- melt-quenched amorphous 29.9Ta$_{2}$O$_{5}$–50.6TiO$_{2}$–19.5HfO$_{2}$ (mol%): ML-r²SCAN+rVV10 (remark: a learned potential made the glass) formation energy -3.2 eV/atom
- amorphous In74Ta16Zr10 oxide: ML-r²SCAN+rVV10 (remark: a learned potential made the glass) formation energy -2.3 eV/atom
- melt-quenched amorphous 98HfO$_{2}$–2Ta$_{2}$O$_{5}$ (mol%): ML-r²SCAN+rVV10 (remark: a learned potential made the glass) formation energy -3.7 eV/atom
- melt-quenched amorphous Al$_{0.77}$Lu$_{0.23}$O$_{0.644}$N$_{0.571}$: ML-r²SCAN+rVV10 (remark: a learned potential made the glass) formation energy -2.4 eV/atom
- amorphous Fe62Zr13Ni20Ga5: ML-r2SCAN (remark: a learned potential made the glass) formation energy 0.0 eV/atom
- melt-quenched amorphous 69.5In$_{2}$O$_{3}$–13.6SiO$_{2}$–10.2SnO$_{2}$–6.8WO$_{3}$ (mol%): ML-r²SCAN+rVV10 (remark: a learned potential made the glass) formation energy -1.9 eV/atom
- melt-quenched amorphous Si$_{0.6}$Ca$_{0.4}$O$_{1.048}$N$_{0.368}$: ML-r²SCAN+rVV10 (remark: a learned potential made the glass) formation energy -2.7 eV/atom
- melt-quenched amorphous 90.5Bi$_{2}$O$_{3}$–9.5SiO$_{2}$ (mol%): ML-r²SCAN+rVV10 (remark: a learned potential made the glass) formation energy -1.4 eV/atom
- a-Ti$_{71}$B$_{29}$ (1.779 g/cm3): ML-r²SCAN+rVV10 (remark: a learned potential made the glass) formation energy -0.2 eV/atom
- amorphous Sc57Ti21Nb9W13: ML-r2SCAN (remark: a learned potential made the glass) formation energy 0.2 eV/atom
- amorphous Ge22Ag5Ta60Se13: ML-r²SCAN+rVV10 (remark: a learned potential made the glass) formation energy -0.2 eV/atom
- melt-quenched amorphous 80.4SiO$_{2}$–6.1P$_{2}$O$_{5}$–5.6B$_{2}$O$_{3}$–7.8ZnO (mol%): ML-r²SCAN+rVV10 (remark: a learned potential made the glass) formation energy -2.8 eV/atom
- melt-quenched amorphous Zr$_{14}$Se$_{58}$Te$_{28}$: ML-r²SCAN+rVV10 (remark: a learned potential made the glass) formation energy -0.3 eV/atom
- melt-quenched amorphous 46.6Y$_{2}$O$_{3}$–19Nb$_{2}$O$_{5}$–27.6SrO–6.9Al$_{2}$O$_{3}$ (mol%): ML-r²SCAN+rVV10 (remark: a learned potential made the glass) formation energy -3.5 eV/atom
- amorphous Si64N36 at 2.252 g/cm³: ML-r²SCAN+rVV10 (remark: a learned potential made the glass) formation energy -0.5 eV/atom
- melt-quenched amorphous Ge$_{35}$P$_{35}$Se$_{30}$: ML-r²SCAN+rVV10 (remark: a learned potential made the glass) formation energy 0.0 eV/atom
- melt-quenched amorphous 93.6TeO$_{2}$–6.4Y$_{2}$O$_{3}$ (mol%): ML-r²SCAN+rVV10 (remark: a learned potential made the glass) formation energy -1.4 eV/atom
- amorphous Zr62As12S26: ML-r²SCAN+rVV10 (remark: a learned potential made the glass) formation energy -1.2 eV/atom
- amorphous Sr51Y49 oxide: ML-r²SCAN+rVV10 (remark: a learned potential made the glass) formation energy -3.4 eV/atom
- melt-quenched amorphous 32.5Ga$_{2}$O$_{3}$–58.3SnO$_{2}$–9.3ZnO (mol%): ML-r²SCAN+rVV10 (remark: a learned potential made the glass) formation energy -1.8 eV/atom
- melt-quenched amorphous 39SiO$_{2}$–37ZrO$_{2}$–24HfO$_{2}$ (mol%): ML-r²SCAN+rVV10 (remark: a learned potential made the glass) formation energy -3.4 eV/atom
- melt-quenched amorphous 74SnO$_{2}$–15.6In$_{2}$O$_{3}$–10.4ZnO (mol%): ML-r²SCAN+rVV10 (remark: a learned potential made the glass) formation energy -1.7 eV/atom
- melt-quenched amorphous Sb$_{40}$Se$_{54}$Te$_{6}$: ML-r²SCAN+rVV10 (remark: a learned potential made the glass) formation energy -0.2 eV/atom
- amorphous Si42Zr23Al18La17 oxide: ML-r²SCAN+rVV10 (remark: a learned potential made the glass) formation energy -3.3 eV/atom
- melt-quenched amorphous 84.4SiO$_{2}$–12.1P$_{2}$O$_{5}$–3.5Sc$_{2}$O$_{3}$ (mol%): ML-r²SCAN+rVV10 (remark: a learned potential made the glass) formation energy -2.9 eV/atom
- melt-quenched amorphous 54.4SnO$_{2}$–18.3In$_{2}$O$_{3}$–27.2GeO$_{2}$ (mol%): ML-r²SCAN+rVV10 (remark: a learned potential made the glass) formation energy -1.7 eV/atom
- melt-quenched amorphous 29.8La$_{2}$O$_{3}$–19.8Ta$_{2}$O$_{5}$–34.7TiO$_{2}$–15.7Y$_{2}$O$_{3}$ (mol%): ML-r²SCAN+rVV10 (remark: a learned potential made the glass) formation energy -3.6 eV/atom
- melt-quenched amorphous 71ZnO–21.5GeO$_{2}$–7.5P$_{2}$O$_{5}$ (mol%): ML-r²SCAN+rVV10 (remark: a learned potential made the glass) formation energy -1.8 eV/atom
- melt-quenched amorphous 32.4La$_{2}$O$_{3}$–62.1HfO$_{2}$–5.5Nb$_{2}$O$_{5}$ (mol%): ML-r²SCAN+rVV10 (remark: a learned potential made the glass) formation energy -3.7 eV/atom
- melt-quenched amorphous Ga$_{21}$Se$_{68}$Te$_{11}$: ML-r²SCAN+rVV10 (remark: a learned potential made the glass) formation energy -0.3 eV/atom
- amorphous Si38Ti37Fe25 oxide: ML-r²SCAN+rVV10 (remark: a learned potential made the glass) formation energy -2.9 eV/atom
- melt-quenched amorphous Sb$_{19}$S$_{42}$Te$_{39}$: ML-r²SCAN+rVV10 (remark: a learned potential made the glass) formation energy 0.0 eV/atom